Rough figures, taken from calculations and perturbed at random.

For Sr₃Sb on top of silica (remark: a learned potential made the glass), we find the approximate r²SCAN unrelaxed work of separation to be about 2.8 J/m².
The segregation energy (from the interior of Ge) that approximate HSE assigns to the GaAs/Ge(001) heterojunction with S replacing an interfacial Ge atom (areal density 1.55 × 10¹⁴ cm⁻²) is about -0.72 eV.
Using approximate HSE06+SOC, we find that the electron barrier from the first layer into the second for Zn0.875Cd0.125Se/MgS0.875Se0.125 on GaAs(001) is 0.54 eV.
When a substitutional Zn impurity (Al or In site) at the In₀.₅Al₀.₅As/InP(001) interface (areal density 0.72 × 10¹⁴ cm⁻²) is treated with approximate r²SCAN, the segregation energy (from the interior of In0.5Al0.5As) is about 0.02 eV.
We consider the B-Al pair (B_Si–Al_Si) in quartz (SiO₂) (P3₂21, trigonal) (remark: the host may rearrange around Al_Si–B_Si(0)), for which the approximate PBE0 transition level above valence band (0/-1) is about 2.34 eV.
The approximate HSE value of the binding energy (positive if they attract) (between neutral defects) for the vacancy-Al pair (V_C–Al_Si) in 4H-SiC is about 2.56 eV.
The entry for substitutional Se on Ge or Si sites at the Si₀.₇₅Ge₀.₂₅/Si(110) interface (areal density 1.19 × 10¹⁴ cm⁻²) (remark: the alloy is an ordered stand-in) records the approximate r²SCAN segregation energy (from the interior of Si0.75Ge0.25) as about 0.00 eV.
The approximate HSE value of the binding energy (positive if they attract) (between neutral defects) for the Re-P pair (Re_W–P_Se) in 2H-WSe₂ (remark: the donor level of Re_W is probably too deep) is 1.55 eV.
For the segregation energy (from the interior of GaAs) of interstitial H at the In₀.₂₅Ga₀.₇₅As/GaAs(001) interface (areal density 1.56 × 10¹⁴ cm⁻²), approximate r²SCAN yields about -0.14 eV.
Here the hole barrier from the first layer into the second for Cd0.25Zn0.75O/ZnO on ZnO(0001) (remark: this method failed a lab check: barrier for holes) is given by approximate HSE06+SOC as 0.09 eV.
According to approximate r²SCAN, the migration barrier (within the (0 1 0) plane) for Sbᵢ migration in orthorhombic YF₃ (singly negative) (remark: The r2SCAN search in 64 sites also met a path whose top is at only about 0.5 eV; The lowest form's or the saddle's largest moves, in the smaller cell and then in HSE06, add up to over 0.8 Å, so HSE06's value is less sure) equals 0.83 eV.
With the approximate HSE functional, the migration barrier (in all three dimensions) for O-vacancy-assisted migration of O-site S in zircon-type HfSiO₄ (net charge 0) (remark: At the highest saddle the closed shell isn't the lowest electronic state) works out to about 4.14 eV.
